Rough figures, taken from calculations and perturbed at random

formula & system & theory & binding energy (positive if they attract) (Mg_Al(-1) + S_N(+1) → Mg_Al–S_N(0)) [eV] \\
\hline
w-AlN & Mg atom occupying an Al site paired with S at a N site & approximate HSE06 & 0.94 \\